| Crystal | Space group | Theory | Remark | Result |
|---|---|---|---|---|
| Zr(0001) on Li2O(110) (antifluorite structure) | - | ML-r2SCAN+rVV10 | this method failed a lab check | work of separation 1.73 J/m² |
| MgSr₂N₂ | P3̄m1, trigonal | ML-TASK | - | predicted band gap 1.79 eV |
| LuMgPd₂ | P4/mmm, tetragonal | ML-r2SCAN | - | predicted band gap 0.00 eV |
| amorphous 81SiO₂–13SrO–6TiO₂ (mol%) | - | ML-r2SCAN | a learned potential made the glass | formation energy -2.99 eV/atom |
| VMnCu₆ | Pbcm, orthorhombic | ML-r2SCAN | - | formation energy 0.02 eV/atom |
| SnP2Se7 | C2 | ML-HSE06+D3 | - | predicted band gap 1.48 eV |
| amorphous W23Sn11Ti66 | - | ML-r2SCAN+rVV10 | a learned potential made the glass | formation energy 0.05 eV/atom |
| Sr₁₄Mg₉Ti₃C₂N₂₂ (001) | P1̄, triclinic | ML-r2SCAN | - | ionization potential 2.19 eV |